Compound	Space group	Method	Remark	Rate of change of the band gap with pressure [meV/GPa]
KNa2OPS3	Cm	ML-DFT (r2SCAN)	-	80
ErIS	Pmmn	ML-r²SCAN+rVV10	4f levels left out	-134
CrS6VY2	P2_1/c	ML-DFT (r2SCAN)	-	-10
MgSe3Zn2	F-43m	ML-r²SCAN+rVV10	-	71
Al20Ba3O40Pb2Sr3	P-1	ML-DFT (r2SCAN)	-	43
Rb2Ca3Se2S2	Fdd2	ML-r²SCAN+rVV10	-	85
MgSrTe4	P2_1/c	ML-r²SCAN+rVV10	-	-34
Cu3Ge2O9Sn	P-1	ML-DFT (r2SCAN)	-	-1
Ba2GaO6V	Fm-3m	ML-DFT (r2SCAN)	-	12
H6LiNa2Rh	P-3m1	ML-DFT (r2SCAN)	-	5
BaCuS2TeY	Cmcm	ML-r²SCAN+rVV10	-	9
NaO8P2Sb	R-3	ML-r²SCAN+rVV10	-	10